Machine-learning estimates, not calculations

Crystal & Theory & Remark & Work of separation [J/m²] \\
\hline
PtIn$_2$ (111)/NaCl (100) interface & estimated r2SCAN+rVV10 & this method failed a lab check: work of separation & 0.4 \\
Fm-3m Co(111) on R-3 BiI3(0001) & estimated r2SCAN+rVV10 & this method failed a lab check: work of separation & 1 \\
TiC (100)/NiAs (10$\bar{1}$0) interface & estimated r2SCAN+rVV10 & - & 1.6 \\
P4/mmm PdHg(101) on Pnma PbBr2(001) & estimated r2SCAN+rVV10 & this method failed a lab check: work of separation & 0.5 \\
PtTe (0001)/Ti$_2$O (10$\bar{1}$0) interface & estimated r2SCAN+rVV10 & - & 2.5 \\
Cmcm ScGe(001) on Fm-3m NaCl(100) & estimated r2SCAN+rVV10 & this method failed a lab check: work of separation & 0.4 \\
Nb$_5$N$_6$ (10$\bar{1}$0)/Ta$_3$I$_7$ (001) interface & estimated r2SCAN+rVV10 & this method failed a lab check: work of separation & 0.9 \\
ScSi (010)/Rb$_2$O (111) interface & estimated r2SCAN+rVV10 & this method failed a lab check: work of separation & 0.5 \\
R-3m HgIn(10-14) on Pnma SrCO3(001) & estimated r2SCAN+rVV10 & this method failed a lab check: work of separation & 0.5 \\
Ti$_9$Se$_2$ (010)/CuSe$_2$ (010) interface & estimated r2SCAN+rVV10 & - & 2.6 \\
Pd (111)/rock salt-type NbN (110) & estimated r2SCAN+rVV10 & this method has passed no lab check, and failed one on pairs that react & 3.9 \\
VB (111)/SrMg (100) interface & estimated r2SCAN+rVV10 & - & 2.2 \\
Fm-3m Ag(111) on P6422 TaSi2(10-11) & estimated r2SCAN+rVV10 & - & 2.3 \\
I4/mmm In(001) on I4/mmm OsAl2(110) & estimated r2SCAN+rVV10 & this method failed a lab check: work of separation & 2.1 \\
Au (001)/YB-terminated aluminium diboride-type YB$_2$ (11$\bar{2}$1) & estimated r2SCAN+rVV10 & this method has passed no lab check, and failed one on pairs that react & 2.7 \\
La$_2$TiO$_5$ (001)/HfGeTe$_4$ (010) interface & estimated r2SCAN+rVV10 & - & 0.6 \\
discandium carbide (0001) [P-3m1]/lithium cobalt oxide (0001) [R-3m] stack & estimated r2SCAN+rVV10 & this method failed a lab check: work of separation & 0.8 \\
Zr$_2$Ni (211)/Fe$_3$Al$_2$Si$_4$ (001) interface & estimated r2SCAN+rVV10 & - & 4.4 \\
HfN (100)/BaNbO$_3$ (110) interface & estimated r2SCAN+rVV10 & - & 1.6 \\
ScAl$_3$ (111)/BaCu$_2$O$_2$ (100) interface & estimated r2SCAN+rVV10 & this method failed a lab check: work of separation & 1.6 \\
PtTe (0001)/K$_2$PdCl$_4$ (201) interface & estimated r2SCAN+rVV10 & this method failed a lab check: work of separation & 0.2 \\
SnO$_2$ (110)/RbDyS$_2$ (0001) interface & estimated r2SCAN+rVV10 & - & 0.4 \\
Mo$_5$Si$_3$ (110)/NbC (100) interface & estimated r2SCAN+rVV10 & - & 2.7 \\
MgB$_2$ (10$\bar{1}$1)/CdO (100) interface & estimated r2SCAN+rVV10 & this method failed a lab check: work of separation & 1.8 \\
P21/m Ta2Se3(10-1) on I4/mmm Ba2HfS4(001) & estimated r2SCAN+rVV10 & this method failed a lab check: work of separation & 0.4 \\
PtGe (001)/Cr$_3$C$_2$ (001) interface & estimated r2SCAN+rVV10 & - & 3 \\
Cs$_2$TeBr$_6$ (111)/Bi$_2$Te$_3$ (0001) interface & estimated r2SCAN+rVV10 & - & 0.2 \\
Ta$_3$AlC$_2$ (0001)/Pd$_7$Se$_4$ (110) interface & estimated r2SCAN+rVV10 & - & 4 \\
I-42m Cu2CdSnTe4(001) on P4/nmm CaHI(001) & estimated r2SCAN+rVV10 & - & 0.2 \\
TiRu (110)/MoB$_2$ (01$\bar{1}$2) interface & estimated r2SCAN+rVV10 & - & 4.1 \\
KBr (100)/Bi$_{12}$GeO$_{20}$ (100) interface & estimated r2SCAN+rVV10 & - & 0.4 \\
potassium tetrachloroplatinate (201) [P4/mmm]/rubidium bromide (100) [Fm-3m] stack & estimated r2SCAN+rVV10 & - & 0.2 \\